ML-r²SCAN+rVV10 gives NaSr6Li3Th2S12 (space group P21212) a CBM effective mass of 0.74 m0.

ML-r²SCAN+rVV10 with HSE06 band edges gives the Na2HgO2(001)/SiGe(110) interface a valence band discontinuity ΔE_v (positive if higher in Na2HgO2) of -0.58 eV.

ML-r²SCAN+rVV10 with HSE06 band edges gives a Hg_{Se} center in trigonal Mg7ZnCdHg7Se16 (space group P3, no. 143) (remark: further charges may be stable) a (+/0) CTL above the VBM of 1.39 eV.

ML-r²SCAN+rVV10 predicts that F-43m BeSe(110) on P63/mmc InGaO3(10-10) (remark: this method failed a lab check) has a work of separation of 1.05 J m-2.